formula, space group, functional, Young's modulus (Y) [GPa]
BTlZr, "R-3m, No. 166", ML-r2SCAN, 125
CuLaOP, "P4/nmm, No. 129", ML-r2SCAN, 119
Ir2SnSr2, "R-3m, No. 166", ML-r2SCAN, 54
AgBa15O32W8, "Cm, No. 8", ML-r2SCAN, 132